Ca2MnGaO5 in Ima2 by ML-r2SCAN → predicted band gap 0.8 eV
trigonal Zn₂NaRbP₂ in No. 164 by ML-r²SCAN+rVV10 (remark: without LO-TO splitting) → top zone-centre optical mode 318 cm⁻¹